Estimated by a model fitted to DFT

compound & symmetry & case & functional & remark & result \\
\hline
α-Al2O3 & - & nearest-neighbour pair of the B_Al substitutional defect and one Hf atom in place of a host Al atom & ML-estimated HSE06 & - & pair binding energy at total charge -1 2.16 eV \\
4H-SiC & P63mc & Se_C substitution paired with a silicon atom at an interstitial site & estimated HSE06 & - & binding energy associated with Se_C(+2) + Si_i(+2) → Se_C–Si_i(+4) -2.37 eV \\
bixbyite In2O3 & Ia-3 & Sc on In's site next to a vacancy of In & surrogate HSE06 & shallow levels aren't counted & 0/-3 level, VBM-referenced 2.13 eV \\
zinc-blende GaAs & F-43m & Si on the As sublattice with the P-on-As substitution as its nearest neighbour & ML-estimated HSE06 & - & binding energy, neutral complex from neutral partners 0.02 eV \\
ZrSiO4 & I41/amd & empty O lattice site next to Sn at a site normally held by Si & surrogate HSE06 & - & neutral-state association energy 1.92 eV \\
2H-WS2 & P63/mmc & P_S-P_W complex & ML-estimated HSE06 & - & complex binding energy with E_F at mid-gap -0.26 eV \\
zinc-blende InP & - & Fe atom at an interstitial site paired with a Ni_i interstitial & ML-predicted HSE06 & - & binding energy with the Fermi level at the conduction band's bottom 0.27 eV \\
HfZrO4 & Pc & La on the Hf sublattice directly beside an interstitial F atom, an ordered alloy & ML-predicted HSE06 & - & binding energy associated with La_Hf(-1) + F_i(-1) → La_Hf–F_i(-2) 0.45 eV \\
diamond cubic elemental silicon & Fd-3m & complex of a vanadium interstitial defect and an oxygen interstitial defect & ML-HSE06 & - & binding energy (positive if they attract) (Fermi level at mid-gap) 0.79 eV \\
ZnO & P63mc & migration of interstitial Pd, wurtzite, charge +2 & estimated r2SCAN & - & migration barrier 1.01 eV \\
m-HfO2 & - & complex of Si substituting for O and a vacant O site at nearest-neighbour separation & ML-estimated HSE06 & shallow levels aren't counted & transition level above valence band (-2/-3) 5.66 eV \\
wurtzite AlN & - & Be in place of one Al atom paired with an extra, interstitial C atom & ML-HSE06 & shallow levels aren't counted & 0/-1 level relative to the VBM 3.24 eV \\
rhombohedral perovskite LaAlO3 & - & P-on-Al substitution in the first coordination shell of the Cr interstitial & ML-HSE06 & - & binding energy of the -1 complex 1.17 eV \\
β-Si3N4 & - & Be_Si substitution next to O substituting for N & estimated HSE06 & shallow levels aren't counted & ε(0/-1) − E_V 0.53 eV \\
germanium & - & As on Ge's site next to Se on Ge's site & estimated HSE06 & - & energy released by the reaction As_Ge(+1) + Se_Ge(+2) + 2 e⁻ → As_Ge–Se_Ge(+1) 0.42 eV \\
zinc-blende ZnS & F-43m & interstitial Mn next to interstitial vanadium (V, which isn't a vacancy) & estimated HSE06 & - & complex binding energy for neutral defects (energy cost of separating the pair) 1.12 eV \\
cubic Y2O3 & - & Ba substituting for Y immediately neighbouring Mg at a site normally held by Y & ML-predicted HSE06 & shallow levels aren't counted & (-1/-2) level measured from the valence band maximum 1.47 eV \\
HfSiO4 & I41/amd & W on Si's site next to interstitial Mn & estimated HSE06 & shallow levels aren't counted & transition level above valence band (-1/-2) 6.33 eV \\
monoclinic ZrO2 & - & complex of a H atom at an interstitial site and an extra, interstitial Mn atom & ML-predicted HSE06 & shallow levels aren't counted & (+1/0) level measured from the valence band maximum 3.71 eV \\
garnet Y3Al5O12 & - & I_O-V_O pair carrying total charge -1 & surrogate HSE06 & - & migration barrier 4.29 eV \\
LiTaO3 & - & Y atom at an interstitial site [+3], rhombohedral & surrogate r2SCAN & - & kinetic barrier to long-range diffusion 2.42 eV \\
orthorhombic Si2N2O & - & complex of phosphorus in place of one silicon atom and an yttrium atom occupying a silicon site & surrogate HSE06 & - & complex binding energy with E_F at mid-gap 1.2 eV \\
c-BN & - & Cu_i interstitial beside magnesium on the boron site & surrogate HSE06 & - & binding energy, neutral complex from neutral partners 5.73 eV \\
C54 TiSi2 & - & Ca(Ti) diffusing via V(Ti) & ML-estimated r2SCAN & - & migration energy 3.56 eV \\
tetragonal SrTiO3 & - & Li at a Sr site beside La replacing a Sr atom & ML-predicted HSE06 & - & association energy for La_Sr(+1) + Li_Sr(-1) → La_Sr–Li_Sr(0) -0.09 eV \\
GaSb & F-43m & +1 state of Au_i, zinc-blende & ML-predicted r2SCAN & - & migration enthalpy 0.37 eV \\
β-Ga2O3 & - & interstitial Li next to a vacancy on the O sublattice & ML-estimated HSE06 & - & pair binding energy at total charge +3 -0.56 eV \\
diamond & - & Cl on the C sublattice next to one Fe atom in an interstitial position & ML-estimated HSE06 & shallow levels aren't counted & -1/-2 ionization level above the VBM 5.21 eV \\
zinc-blende SiGe & F-43m & F_i interstitial beside a Pd atom occupying a Ge site, an ordered alloy & ML-predicted HSE06 & - & pair binding energy (Pd_Ge(-1) + F_i(-1) → Pd_Ge–F_i(-2)) 0.17 eV \\
α-quartz SiO2 & P3221 & As on O's site next to F on O's site & estimated HSE06 & shallow levels aren't counted & transition level for +1/0 relative to the VBM 2.19 eV \\
rutile TiO2 & - & nearest-neighbor pair of interstitial Fe and a Mg_Ti substitution & ML-predicted HSE06 & - & binding energy for Mg_Ti(-2) + Fe_i(0) → Mg_Ti–Fe_i(-2) 0.18 eV \\
rock-salt MgO & - & O vacancy paired with the O vacancy & ML-estimated HSE06 & - & binding energy (positive if they attract) (v_O(+2) + v_O(+2) → v_O–v_O(+4)) -1.38 eV \\